Output of a DFT surrogate for real and hypothetical materials:

The Al_Ca defect in Al₄Mg₃Ca₂₁N₂₀ (space group No. 19) (in the growth that favours it most) was studied in ML-r²SCAN with HSE06 band edges (remark: further charges may be stable), where its defect formation enthalpy with the Fermi energy at midgap equals 0.75 eV.
Within ML-r²SCAN+rVV10, amorphous Ti56Pt44 oxide (remark: a learned potential made the glass) is found to have a ρ of 5.93 g/cm3.
P3121 AlPO4(10-10) on R-3m As(0001) was studied in ML-r²SCAN+rVV10 (remark: this method failed a lab check), where its work per unit area to separate the interface into two free surfaces equals 0.21 J m⁻².
Within ML-r²SCAN+rVV10, the (10-1) surface of Ba8Si5Pt5Au4 (space group P21/m) is found to have a vacuum work function of 2.42 eV.